Within ML-r2SCAN and r2SCAN+rVV10, N₂₄H₂₀BCs (space group Cc) is found to have an ε(0) of 4.43. Within ML-DFT (r2SCAN), AgPt₂(PO₄)₃ (space group Pbam) is found to have an ε(0) of 7.9.